Properties predicted by machine learning for real and hypothetical materials (not first-principles results).

BaTe14RuSe64 (space group C2/m)
functional: ML-hybrid DFT (HSE06)
estimated energy band gap: 0.9 eV

NiTa3Se6 (space group P6_322)
functional: ML-hybrid DFT (HSE06)
estimated energy band gap: 0.0 eV

Ba6LiGaSb2O12 (space group P-3m1)
functional: ML-hybrid DFT (HSE06)
estimated energy band gap: 1.6 eV

Al2CuSb (space group I-42d)
functional: ML-hybrid DFT (HSE06)
estimated energy band gap: 0.1 eV